Machine-learning estimates, not calculations

Formula; Method; W_sep [J/m^2]
Fm-3m PtSn2(111) on Pm-3m ScAl3(110); estimated r2SCAN+rVV10; 1.98